Estimated by a model fitted to DFT

The strontium–vacancy pair moving on the carbon sublattice in C (carbon) (Fd$\bar{3}$m) (diamond-cubic, 2+ charge state) was studied in ML-predicted HSE06, where its migration barrier equals 8.53 eV. Within ML-estimated r2SCAN, I migration by the vacancy mechanism in ZrO2 (P42/nmc) (tetragonal, on O's site, paired with a vacancy of O, charge -1) is found to have a migration barrier of 3.23 eV. Within ML-r2SCAN, the cadmium–vacancy pair moving on the carbon sublattice in SiC (carborundum) (P6$_{3}$mc) (4H, 1- charge state) is found to have a migration barrier of 4.08 eV. Within ML-estimated r2SCAN, Mn migration by the vacancy mechanism in YOF (R-3m) (rhombohedral, on Y's site, paired with a vacancy of Y, charge -2) is found to have a migration barrier of 3.02 eV. Within ML-estimated r2SCAN, ruthenium diffusing interstitially in Al$_{2}$O$_{3}$ (aluminium oxide) (C2/m) (θ-phase, 3+ charge state) is found to have a migration barrier of 1.35 eV. Within ML-r2SCAN, titanium diffusing interstitially in Cu$_{2}$O (dicopper oxide) (Pn$\bar{3}$m) (cuprite, 1+ charge state) is found to have a migration barrier of 0.68 eV. Within ML-HSE06, titanium diffusing interstitially in ZnS (zinc(II) sulfide) (F$\bar{4}$3m) (zinc-blende, 4+ charge state) is found to have a migration barrier of 1.99 eV. W migration by the vacancy mechanism in Si (Fd-3m) (diamond-cubic, on Si's site, paired with a vacancy of Si, charge +1) was studied in ML-estimated r2SCAN, where its migration barrier equals 1.98 eV. Copper diffusing interstitially in Ge (germanium) (neutral charge state) was studied in ML-predicted HSE06, where its migration barrier equals 0.14 eV. Within estimated r2SCAN, copper diffusing interstitially in Y$_{2}$O$_{3}$ (yttrium(III) oxide) (Ia$\bar{3}$) (bixbyite, neutral charge state) is found to have a migration barrier of 0.7 eV. Mo migration by the interstitial mechanism in InGaAs2 (P-4m2) (ordered zinc-blende, charge +1) was studied in ML-HSE06, where its migration barrier equals 0.74 eV. Germanium diffusing interstitially in BAs (boron monoarsenide) (F$\bar{4}$3m) (zinc-blende, neutral charge state) was studied in surrogate HSE06, where its migration barrier equals 1.42 eV. Within ML-predicted r2SCAN, germanium diffusing interstitially in Y$_{3}$Al$_{5}$O$_{12}$ (yttrium aluminium garnet) (Ia$\bar{3}$d) (garnet, neutral charge state) is found to have a migration barrier of 0.66 eV. Within ML-estimated r2SCAN, manganese diffusing interstitially in Si$_{2}$N$_{2}$O (disilicon dinitride oxide) (Cmc2$_{1}$) (orthorhombic, 2+ charge state) is found to have a migration barrier of 0.44 eV. Titanium diffusing interstitially in InGaZnO$_{4}$ (indium gallium zinc oxide) (P2/m) (ordered crystalline, 3+ charge state) was studied in ML-r2SCAN, where its migration barrier equals 1.38 eV. Within estimated HSE06, boron diffusing interstitially in GeO$_{2}$ (germanium oxide) (P3$_{1}$21) (α-quartz, 1+ charge state) is found to have a migration barrier of 1.72 eV. The scandium–vacancy pair moving on the silicon sublattice in CoSi$_{2}$ (cobalt disilicide) (Fm$\bar{3}$m) (fluorite-type) was studied in ML-estimated r2SCAN, where its migration barrier equals 2 eV. Within estimated r2SCAN, the bromine–vacancy pair moving on the rhodium sublattice in Rh (metallic rhodium) is found to have a migration barrier of 1.45 eV. Indium diffusing interstitially in SnO (tin(II) oxide) (P4/nmm) (tetragonal, 3+ charge state) was studied in ML-predicted HSE06, where its migration barrier equals 0.78 eV. The strontium–vacancy pair moving on the calcium sublattice in CaF$_{2}$ (calcium difluoride) (Fm$\bar{3}$m) (fluorite-type, 2- charge state) was studied in ML-r2SCAN, where its migration barrier equals 2.5 eV. Within ML-estimated r2SCAN, Au migration by the interstitial mechanism in BN (F-43m) (zinc-blende, charge -1) is found to have a migration barrier of 3.02 eV. Within estimated r2SCAN, Ni migration by the interstitial mechanism in Ga2O3 (C2/m) (β-phase, charge 0) is found to have a migration barrier of 0.37 eV. Pd migration by the interstitial mechanism in InP (F-43m) (zinc-blende, charge +2) was studied in ML-estimated r2SCAN, where its migration barrier equals 0.78 eV. Within surrogate r2SCAN, the nitrogen–vacancy pair moving on the gold sublattice in Au (gold) is found to have a migration barrier of 0.44 eV. Tin diffusing interstitially in ZnTe (zinc telluride) (4+ charge state) was studied in ML-predicted r2SCAN, where its migration barrier equals 1.52 eV. Within estimated r2SCAN, the molybdenum–vacancy pair moving on the aluminum sublattice in AlN (aluminium nitride) (2- charge state) is found to have a migration barrier of 2.91 eV. Within ML-estimated r2SCAN, Cu migration by the vacancy mechanism in TiO2 (I41/amd) (anatase, on Ti's site, paired with a vacancy of Ti, charge -6) is found to have a migration barrier of 2.02 eV. Within ML-r2SCAN, S migration by the vacancy mechanism in ZrSiO4 (I41/amd) (zircon-type, on O's site, paired with a vacancy of O, charge -2) is found to have a migration barrier of 4.29 eV. Within ML-estimated r2SCAN, manganese diffusing interstitially in CdTe (cadmium(II) telluride) (neutral charge state) is found to have a migration barrier of 0.42 eV. Yttrium diffusing interstitially in HfO$_{2}$ (hafnium dioxide) (P2$_{1}$/c) (monoclinic, 3+ charge state) was studied in ML-r2SCAN, where its migration barrier equals 2.2 eV. Within ML-r2SCAN, helium diffusing interstitially in AlAs (aluminium arsenide) (neutral charge state) is found to have a migration barrier of 0.88 eV. Within ML-estimated r2SCAN, palladium diffusing interstitially in YF$_{3}$ (yttrium(III) fluoride) (Pnma) (orthorhombic, 2+ charge state) is found to have a migration barrier of 1.91 eV.